Machine-learning estimates.

| Formula | Space group | Functional | Specific heat c_v at 298 K [kJ/(kg K)] |
|---|---|---|---|
| O8Sb2Sr3 | C2/c | ML-r2SCAN meta-GGA | 0.408 |